# Estimates from a network trained on simulations for possibly hypothetical materials (not first-principles results)

With ML-r²SCAN, we obtain for tetragonal MoCoPtZn (space group P4̄2₁m) a predicted Eg (with SOC) of 0.0 eV. Calculations on KHg3Cl7 (space group C2/m) with ML-r²SCAN+rVV10 yield a predicted Eg (with SOC) of 2.7 eV. Calculations on tetragonal La₃CSb (space group P4/mbm) with ML-r²SCAN yield a predicted Eg (with SOC) of 0.0 eV. With ML-r²SCAN, we obtain for tetragonal Sc₂MgBi (space group P4/mmm) a predicted Eg (with SOC) of 0.0 eV.